crystal  functional  remark  predicted band gap including tail states [eV]
melt-quenched amorphous GaTiO<sub>x</sub> (Ga:Ti = 58:42)  ML-r²SCAN  a learned potential made the glass  3.12